Task: estimate the ML-DFT-r2SCAN result for Na3Ni14Sn6Ir3Pt2 (space group I-4m2).
Answer: interband part of Im ε(ω) at a photon energy of 0.5 eV 76

Task: estimate the ML-DFT-r2SCAN result for Pd2AlSi (space group P21/c).
Answer: interband part of Im ε(ω) at a photon energy of 2 eV 20

Task: estimate the ML-DFT-r2SCAN result for HfMgPt2Ga4 (space group Amm2).
Answer: average sound speed v_avg 2.5 km/s

Task: estimate the ML-DFT-r2SCAN result for Sc2SCl4 (space group C2/c).
Answer: minimum lattice thermal conductivity κ_min 0.53 W/(m·K)

Q: What does ML-DFT-r2SCAN give for Y2Zn5Al9 (space group I4/mmm)?
A: The characteristic Debye temperature Θ is 368 K.

Task: estimate the ML-DFT-r2SCAN result for Sr3Rh2Sn4 (space group C2/m).
Answer: C33 86 GPa

Q: What does ML-DFT-r2SCAN give for Ni6InTe2 (space group I4mm)?
A: The spectral reflectance R(λ) at 550 nm is 55 %.

Task: estimate the ML-DFT-r2SCAN result for ZrIrS4 (space group Cmmm).
Answer: λ × ρ_0 29 ×10⁻¹⁶ Ω m²